Estimates for ideal, clean interfaces

cubic LaSe (100)/α-Ti$_{3}$SiC$_{2}$ (10$\bar{1}$2) interface | ML-predicted r²SCAN+rVV10 | work of separation W$_{sep}$ 1.58 J/m2
cubic V$_{3}$Si (100)/orthorhombic PtO$_{2}$ (010) interface | ML-predicted r²SCAN+rVV10 (remark: this method failed a lab check: work of separation) | work of separation W$_{sep}$ 5.94 J/m2
L10 MnPt (110)/tetragonal PdSe (100) interface | ML-predicted r²SCAN+rVV10 (remark: this method failed a lab check: work of separation) | work of separation W$_{sep}$ 2.29 J/m2
Pm-3m FeRh(110) on Fm-3m Ag(111) | ML-predicted r²SCAN+rVV10 | work of separation W$_{sep}$ 2.63 J/m2
monoclinic Cu$_{2}$GeS$_{3}$ (010)/zinc-blende ZnTe (110) interface | ML-predicted r²SCAN+rVV10 | work of separation W$_{sep}$ 0.35 J/m2
fluorite ThO$_{2}$ (111)/cubic NaCl (100) interface | ML-predicted r²SCAN+rVV10 | work of separation W$_{sep}$ 0.25 J/m2
tetragonal Zr$_{2}$Ni (110)/rhombohedral ScBO$_{3}$ (10$\bar{1}$1) interface | ML-predicted r²SCAN+rVV10 (remark: this method failed a lab check: work of separation) | work of separation W$_{sep}$ 1.19 J/m2
Im-3m V(100) on Fdd2 Sr3P4(010) | ML-predicted r²SCAN+rVV10 (remark: this method failed a lab check: work of separation) | work of separation W$_{sep}$ 2.58 J/m2